Approximate values from a learned model for real and hypothetical materials (not first-principles results)

Calculations on CIn₂La₄N in P3̄m1, #164 with ML-r2SCAN yield an interband ε2 (0.5 eV) of 39.0.
With ML-r2SCAN, we obtain for Al₈Nb₇RhSc₈ in P6̄2c, #190 an interband ε2 (0.5 eV) of 75.
With ML-r2SCAN, we obtain for Bi₂PdZr₆ in P6̄2m, #189 an interband ε2 (0.5 eV) of 41.5.
Calculations on Pd6Ag5Sn in P2/m with ML-r2SCAN yield an interband ε2 (0.5 eV) of 47.
With ML-r2SCAN, we obtain for Ce2Ni3Sn2 in R3m an interband ε2 (0.5 eV) of 57.
Calculations on LaNi2Ag3 in P6/mmm with ML-r2SCAN yield an interband ε2 (0.5 eV) of 73.
With ML-r2SCAN, we obtain for CaMgRh in Pnma, #62 an interband ε2 (0.5 eV) of 48.
Calculations on HfZrIn in I4mm with ML-r2SCAN yield an interband ε2 (0.5 eV) of 30.8.
Calculations on AsP₂Zr₃ in Cmcm, #63 with ML-r²SCAN+rVV10 yield an interband ε2 (0.5 eV) of 56.
With ML-r2SCAN, we obtain for CoCu₂In₃La₃ in P6̄2m, #189 an interband ε2 (0.5 eV) of 63.
Calculations on LaTi2Pd9 in P4/mmm with ML-r2SCAN yield an interband ε2 (0.5 eV) of 10.2.
Calculations on AlCo₂GaPd₂Ti₂ in P4̄m2, #115 with ML-r2SCAN yield an interband ε2 (0.5 eV) of 21.4.